Estimates for ideal, clean interfaces

1. Mo(110) (Im-3m)/IrSb<sub>3</sub>(110) (Im-3) interface: surrogate r2SCAN+rVV10 (remark: this method failed a lab check: work of separation) work of separation 2.91 J/m²
2. Mg(10-11) (P6<sub>3</sub>/mmc)/Cu<sub>2</sub>HgSiTe<sub>4</sub>(001) (I-42m) interface: surrogate r2SCAN+rVV10 (remark: this method failed a lab check: work of separation) work of separation 0.86 J/m²
3. Mo<sub>2</sub>B(211) (I4/mcm)/ScAl<sub>3</sub>(100) (Pm-3m) interface: surrogate r2SCAN+rVV10 work of separation 3.94 J/m²
4. Fm-3m HfB12(111) on P-3m1 Ni2In3(01-11): surrogate r2SCAN+rVV10 work of separation 2.55 J/m²
5. Ti<sub>2</sub>C(110) (Fd-3m)/PtGe<sub>2</sub>(010) (Pnnm) interface: surrogate r2SCAN+rVV10 work of separation 3.65 J/m²
6. Ni<sub>3</sub>Se<sub>2</sub>(10-11) (R32)/Nb(100) (Im-3m) interface: surrogate r2SCAN+rVV10 work of separation 3.19 J/m²
7. VNi<sub>3</sub>(001) (I4/mmm)/InTaO<sub>4</sub>(010) (P2/c) interface: surrogate r2SCAN+rVV10 (remark: this method failed a lab check: work of separation) work of separation 3.05 J/m²
8. IrO<sub>2</sub>(100) (P4<sub>2</sub>/mnm)/MgBr<sub>2</sub>(0001) (P-3m1) interface: surrogate r2SCAN+rVV10 (remark: this method failed a lab check: work of separation) work of separation 0.36 J/m²